Surrogate-model predictions

crystal  method  remark  result
tetragonal VNi3 (101)/hexagonal Ru (0001)  surrogate r²SCAN+rVV10  -  separation work 5.28 J/m^2
I41/amd Sn(101) on P2/c ZnWO4(110)  surrogate r²SCAN+rVV10  this method failed a lab check: work of separation  separation work 0.69 J/m^2
orthorhombic ZrPtGe (001)/cubic RbCl (100)  surrogate r²SCAN+rVV10  this method failed a lab check: work of separation  separation work 0.5 J/m^2
tetragonal Cr5B3 (112)/trigonal CaZn2As2 (10-11)  surrogate r²SCAN+rVV10  this method failed a lab check: work of separation  separation work 2.4 J/m^2
orthorhombic Pd3S (001)/tetragonal MoO2 (100)  surrogate r²SCAN+rVV10  -  separation work 1.08 J/m^2
tetragonal AgLaOS (001)/tetragonal SnF4 (001)  surrogate r²SCAN+rVV10  -  separation work 0.47 J/m^2
hexagonal Hf5Si3 (10-10)/cubic KNiF3 (100)  surrogate r²SCAN+rVV10  this method failed a lab check: work of separation  separation work 1.49 J/m^2
half-Heusler LiZnP (110)/rhombohedral NaLuS2 (10-14)  surrogate r²SCAN+rVV10  -  separation work 0.8 J/m^2
P4/mmm FeNi(101) on I4/mmm TiH2(101)  surrogate r²SCAN+rVV10  -  separation work 3.14 J/m^2
tetragonal V3B2 (110)/hexagonal NbB2 (0001)  surrogate r²SCAN+rVV10  -  separation work 6.49 J/m^2
Co (0001)–AlPO4 (10−12) interface  surrogate r²SCAN+rVV10  this method failed a lab check: a work of adhesion's change between two substrates  ideal work of separation (W_sep) 1.14 J/m^2
rhombohedral NaErS2 (0001)/orthorhombic YCuS2 (001)  surrogate r²SCAN+rVV10  -  separation work 0.71 J/m^2
trigonal Ti6O (10-10)/cubic V3Sn (100)  surrogate r²SCAN+rVV10  -  separation work 4.43 J/m^2
L12 VIr3 (100)/rock-salt KF (100)  surrogate r²SCAN+rVV10  this method failed a lab check: work of separation  separation work 0.61 J/m^2
MAX-phase Zr2InN (0001)/hexagonal Be (0001)  surrogate r²SCAN+rVV10  -  separation work 3.89 J/m^2
ZrSi2-type HfGe2 (010)/cubic TiPtSn (110)  surrogate r²SCAN+rVV10  this method failed a lab check: work of separation  separation work 2.71 J/m^2